* CsGaO2 (space group Pbca), temperature: 300: ML-r2SCAN+rVV10 mean lattice thermal conductivity with one isotope of each element at 300 K by the Boltzmann equation in r2SCAN 1.20 W/(m K)
* sodium iron double tungstate (space group P2/c, monoclinic): ML-r2SCAN mean lattice thermal conductivity with one isotope of each element at 300 K by the Boltzmann equation in r2SCAN 3.2 W/(m K)
* W₂Se₃S (space group Cm, monoclinic), T = 300 K: ML-r2SCAN+rVV10 isotopically pure lattice thermal conductivity 41 W/(m K)
* Ca₈Ga₈Se₁₅S₅ (space group P4mm, tetragonal), T = 300 K: ML-r2SCAN isotopically pure lattice thermal conductivity 1.10 W/(m K)
* RaTi₅O₁₁ (radium titanium oxide) (space group P2₁/c, monoclinic), T = 300 K: ML-r2SCAN isotopically pure lattice thermal conductivity 2.21 W/(m K)
* yttrium oxyorthosilicate (space group P2₁/c, monoclinic), T = 300 K: ML-r2SCAN isotopically pure lattice thermal conductivity 2.99 W/(m K)
* BaTiN₂ (barium titanium nitride) (space group P-1, triclinic), T = 300 K: ML-r2SCAN isotopically pure lattice thermal conductivity 3.18 W/(m K)
* Cs₂Cd₃Fe₃Sn₂Br₁₈ (space group P6₃/mmc, hexagonal), temperature: 300: ML-r2SCAN mean lattice thermal conductivity with one isotope of each element at 300 K by the Boltzmann equation in r2SCAN 0.293 W/(m K)
* Ge₃S₅ (space group C2/m, monoclinic), temperature: 300: ML-r2SCAN+rVV10 mean lattice thermal conductivity with one isotope of each element at 300 K by the Boltzmann equation in r2SCAN 1.53 W/(m K)
* Sr₃In₂As₄ (strontium indium arsenide) (space group Pnnm, orthorhombic): ML-r2SCAN mean lattice thermal conductivity with one isotope of each element at 300 K by the Boltzmann equation in r2SCAN 2.00 W/(m K)
* Na₂Sn₂S₃ (sodium tin sulfide) (space group Cm, monoclinic): ML-r2SCAN+rVV10 mean lattice thermal conductivity with one isotope of each element at 300 K by the Boltzmann equation in r2SCAN 0.95 W/(m K)
* SrBa₂CrN₄ (strontium barium chromium nitride) (space group Cm, monoclinic), T = 300 K: ML-r2SCAN isotopically pure lattice thermal conductivity 2.03 W/(m K)
* silicon diphosphide (space group Pbam, orthorhombic), T = 300 K: ML-r2SCAN+rVV10 isotopically pure lattice thermal conductivity 36 W/(m K)
* FrRb2Ag3P2 (space group R-3m), at 300 K: ML-r2SCAN+rVV10 isotopically pure lattice thermal conductivity 0.90 W/(m K)
* SnGe2S6 (space group C2/c): ML-r2SCAN+rVV10 mean lattice thermal conductivity with one isotope of each element at 300 K by the Boltzmann equation in r2SCAN 1.38 W/(m K)
* Mg2Hg3Se5 (space group P2/m), temperature: 300: ML-r2SCAN+rVV10 mean lattice thermal conductivity with one isotope of each element at 300 K by the Boltzmann equation in r2SCAN 0.52 W/(m K)